{"compound": "tetragonal Ti₉Cd₆Cu₂₀", "space_group": "I4mm", "method": "ML-r2SCAN", "bulk modulus [GPa]": 129}
{"compound": "tetragonal TbFe₉B₅Pt₂", "space_group": "I4/mmm", "method": "ML-r2SCAN", "bulk modulus [GPa]": 190}
{"compound": "trigonal K₄ScHf₂SnSbO₁₂", "space_group": "P3m1", "method": "ML-PBEsol", "bulk modulus [GPa]": 135}
{"compound": "cubic Cs₂BaTa₂O₇", "space_group": "F4̄3m", "method": "ML-r2SCAN+rVV10", "bulk modulus [GPa]": 98}
{"compound": "CaPt2Al4", "space_group": "Pnma", "method": "ML-PBEsol", "bulk modulus [GPa]": 111}
{"compound": "SnHgMoO5", "space_group": "P-1", "method": "ML-r2SCAN+U", "bulk modulus [GPa]": 26.3}
{"compound": "tetragonal Fe₂BiRuO₆", "space_group": "P4/nbm", "method": "ML-r2SCAN+U", "bulk modulus [GPa]": 169}
{"compound": "monoclinic UO₂(SO₃)", "space_group": "P2₁/m", "method": "ML-r2SCAN+rVV10", "bulk modulus [GPa]": 47.7}
{"compound": "BaSr3Sc2Nb2O12", "space_group": "P-1", "method": "ML-r2SCAN", "bulk modulus [GPa]": 162}
{"compound": "monoclinic Ga₆P₃Se₂S", "space_group": "C2/m", "method": "ML-r2SCAN", "bulk modulus [GPa]": 37.5}
{"compound": "tetragonal Ti₃Fe₄Ga", "space_group": "P4/mmm", "method": "ML-r2SCAN", "bulk modulus [GPa]": 134}
{"compound": "cubic Ba₄CuNiBi₂O₁₂", "space_group": "Fm3̄m", "method": "ML-r2SCAN+U", "bulk modulus [GPa]": 128}
{"compound": "monoclinic SnTa₂O₆", "space_group": "Cm", "method": "ML-r2SCAN", "bulk modulus [GPa]": 113}
{"compound": "Mg2TaWO6", "space_group": "R3", "method": "ML-r2SCAN+U", "bulk modulus [GPa]": 185}
{"compound": "monoclinic WCo₄", "space_group": "C2/m", "method": "ML-r2SCAN", "bulk modulus [GPa]": 231}
{"compound": "triclinic K₃Rb₃ScGaCl₁₂", "space_group": "P1̄", "method": "ML-r2SCAN", "bulk modulus [GPa]": 16.4}